Neural-network predictions for known or invented materials.

- mercuric tellurite (P-1, no. 2), (012) facet: ML-DFT (r2SCAN) ionisation energy 6.42 eV
- gadolinium oxynitrate (Pcca, no. 54), (110) facet: ML-DFT (r2SCAN) ionisation energy 7.42 eV
- In2SbP (P41212), (100) surface: ML-r2SCAN+rVV10 ionisation energy 5.07 eV
- RaTa2MoO6 (P-62m), (0001) surface: ML-DFT (r2SCAN) ionisation energy 1.54 eV
- K3La2BiS6 (C2/m, no. 12), (100) facet: ML-r2SCAN+rVV10 ionisation energy 4.77 eV
- CuHfNS (R-3m, no. 166), (10-11) facet: ML-DFT (r2SCAN) ionisation energy 4.61 eV
- LiZnTiVN4 (I-4), (100) surface: ML-DFT (r2SCAN) ionisation energy 4.38 eV
- Rb2SnTe4 (Pnma, no. 62), (101) facet: ML-DFT (r2SCAN) ionisation energy 4.25 eV